Surrogate-model predictions

Q: What does ML-r²SCAN+rVV10 give for the YB₄(100)/HfTe₂(0001) interface?
A: The work of interfacial separation is 1.03 J/m².